These calculated values have been blurred a little, so none is exact.

The E_bind (isolated defects minus complex) for Fermi level at the host's own trapped hole's level for the Ge–Al complex (GeIn–AlIn) in cubic In2O3, according to approximate DFT-HSE06, is about -0.29 eV.
We report the approximate DFT-HSE06 E_bind (isolated defects minus complex) for Fermi level at the valence band maximum for the N–Ga complex (NO–GaZn) in wurtzite ZnO (remark: the host may rearrange around N_O(+3)) as -1.27 eV.
Evaluating the highest transition-state energy among solute hops for migration of the Sn_Zr–V_Zr pair in rocksalt ZrN with approximate DFT-r2SCAN gives 1.48 eV.
As for sample 1 of the Si/amorphous Ti0.50Si0.50 junction with Si replaced by As at site 1 of the film (neighbour shell of 4 Ti and 1 Si), the dopant segregation energy referenced to the bulk with approximate r2SCAN (Ansatz, on VASP's structure) comes out at about -0.9 eV.
Result for P-421m AgYTe2(001) on P-1 HfZrO4(001) [baddeleyite (001)], approximate r2SCAN+rVV10 with HSE06 band edges level, conduction band step from the substrate to the film: -1.16 eV.
Property: ΔE_seg (deepest site); system: N solute in Au at 650 K; approximate DFT-r2SCAN value: -0.68 eV.
The approximate DFT-HSE06 functional places the E(0/−) - E_VBM for the N–Hf complex (NO–HfGe) in alpha-quartz GeO2 (P3121, no. 152) at about 3.3 eV.
The approximate r2SCAN with HSE06 band edges number for the n-type barrier height of the interface between NiSi and Si(110), with Pt segregation (remark: this method failed its lab check) is about 1.08 eV.
The approximate r2SCAN+rVV10 with HSE06 band edges prediction for the conduction band step from the bottom layer to the top layer of a BiTeCl/In2Se3-oct van der Waals heterostructure is -0.3 eV.
Question: For Si substituting for Ge at the interface between GaAs and the Ge(001) substrate (1.55×10¹⁴ per cm²), what is the shift in band alignment of GaAs with respect to germanium in approximate DFT-r2SCAN? Answer: 0.0 eV.
According to approximate DFT-r2SCAN, the ΔE_seg (deepest site) for Sn solute in Pt at 700 K equals about -0.71 eV.
